GaSb/InAs1−xSbx (x = 0.25) interface on a (001) InAs substrate | ML-HSE06 + spin-orbit coupling | estimated second layer's gap 0.103 eV
In0.625Al0.1875Ga0.1875As/In0.6875Ga0.3125As0.5P0.5 interface on a (001) InP substrate | ML-HSE06 + spin-orbit coupling | estimated second layer's gap 0.95 eV
CdxMg1−xS (x = 0.25)/GaP interface on a (001) GaAs substrate | ML-HSE06 + spin-orbit coupling | estimated second layer's gap 1.65 eV
Al0.75Ga0.25As/Si0.0625Ge0.90625Sn0.03125 on GaP0.375Sb0.625(001) | ML-HSE06 + spin-orbit coupling | estimated second layer's gap 0.351 eV
InxGa1−xAs (x = 0.0625)/In0.3125Al0.125Ga0.5625As interface on a (001) InP substrate | ML-HSE06 + spin-orbit coupling | estimated second layer's gap 0.84 eV
InxAl1−xN (x = 0.1875)/In0.1875Al0.3125Ga0.5N interface on a (0001) GaN substrate | ML-HSE06 + spin-orbit coupling | estimated second layer's gap 3.09 eV
In0.75Al0.1875Ga0.0625As/GaAs1−xSbx (x = 0.5625) interface on a (001) In0.75Al0.25As substrate | ML-HSE06 + spin-orbit coupling | estimated second layer's gap 0.541 eV
InxGa1−xAs (x = 0.1875)/Al0.5625Ga0.4375As0.625Sb0.375 interface on a (001) In0.3125Al0.6875As substrate | ML-HSE06 + spin-orbit coupling | estimated second layer's gap 1.53 eV
AlAs/In0.0625Al0.0625Ga0.875As interface on a (001) GaAs0.8125P0.1875 substrate | ML-HSE06 + spin-orbit coupling | estimated second layer's gap 1.30 eV
In0.25Al0.125Ga0.625As/AlxGa1−xAs (x = 0.25) interface on a (001) GaAs substrate | ML-HSE06 + spin-orbit coupling | estimated second layer's gap 1.62 eV
InxAl1−xAs (x = 0.5)/InAs interface on a (001) In0.5625Ga0.4375As substrate | ML-HSE06 + spin-orbit coupling | estimated second layer's gap 0.340 eV
GaAs/In0.125Al0.5Ga0.375As interface on a (001) GaAs substrate | ML-HSE06 + spin-orbit coupling | estimated second layer's gap 1.83 eV